A fitted model's guesses for known or invented materials.

Crystal; Symmetry; Method; Remark; Result
GeSi₁₅; P1, No. 1; ML-DFT-r2SCAN; without LO-TO splitting; top zone-centre optical mode 514 cm⁻¹
Cr₆Mo₄Ir₅Rh₅; R3m, No. 160; ML-DFT-r2SCAN; -; predicted band gap 0.00 eV